Learned estimates of DFT results for possibly hypothetical materials (not calculations).

C12H18Zr4 in P21/c; ML-HSE06; estimated band gap: 1.41 eV
Mn2(SO4)3 in P21/c, (100) surface; ML-r2SCAN+U; surface energy: 0.40 J/m2
Pnnm FeAs2(001) on P42/nmc HfO2(001); ML-r2SCAN+rVV10 with HSE06 band edges; valence offset (film less substrate): 3.83 eV
In2ZnIr2 intermetallic in P63/mmc; ML-r²SCAN; estimated band gap: 0.00 eV
TlHHfS3 in P21/m; ML-r²SCAN; mean electron effective mass: 0.77 m_e
ScYO3 (scandium yttrium oxide) in C2/c, (101)-oriented surface, from the bulk band edges; ML-HSE06; ionization energy: 7.12 eV
film of WCd on amorphous Al2O3; ML-r²SCAN (remark: a learned potential made the glass; this method failed a lab check); effective work function: 3.95 eV
B–Ti–Al–O glass (21.8 at.% B, 9.2 at.% Ti, 7.3 at.% Al and 61.8 at.% O); ML-r2SCAN with HSE06's shift (remark: a learned potential made the glass; this method failed a lab check); estimated Tauc gap: 4.44 eV
Y3Er3WO12 (yttrium erbium tungsten oxide) in Pbca; ML-HSE06; electronic permittivity: 4.06
PbZrO3/CaSnO3 on SrTiO3(001); an ML model of a dielectric-dependent hybrid + spin-orbit coupling (remark: this method failed a lab check); hole barrier from the first layer into the second: 1.69 eV
cadmium fluoride in P42/mnm, Cd vacancy hopping, ion charge: 2, path: the easiest; ML-HSE06 on a learned potential's paths; migration barrier: 0.84 eV
Cl5Se2Y3 in Pnma; ML-r²SCAN (remark: without LO-TO splitting); highest zone-center phonon frequency: 286 cm-1
Au10Sn3 intermetallic in I4/m; ML-PBEsol; estimated band gap: 0.00 eV
TaIr3(100) [Pm-3m] on a ZnGa2O4(100) [Fd-3m] substrate; ML-r2SCAN+rVV10 with HSE06 band edges (remark: this method failed a lab check); electron barrier: 0.79 eV
MnCoIr intermetallic in Imm2; ML-r²SCAN; bulk modulus: 194 GPa
GeN28Sn18Sr7 in Pc, point defect V(Sn)⁰, Sn-rich regime; ML-r²SCAN; formation energy: 1.21 eV